Surrogate-model predictions for possibly hypothetical materials (not simulated directly)

With ML-r²SCAN+rVV10, we obtain for amorphous La-doped SnO2 (23 cation % La) (remark: a learned potential made the glass) an energy of formation ΔEf of -2.17 eV atom⁻¹.
Calculations on a hafnium nitride contact to c-BN(110) with ML-r2SCAN meta-GGA yield a specific interfacial energy of 3.37 J/m2.
With ML-r2SCAN meta-GGA, we obtain for a (100) slab of bismutocolumbite (BiNbO4) (from the bulk band edges) an ionization potential of 6.87 eV.
Calculations on the (0001) surface of Rh2Ga2Ge (P-3m1) with ML-r2SCAN meta-GGA yield a r2SCAN-calculated oxygen adsorption energy ΔE_O of 0.49 eV.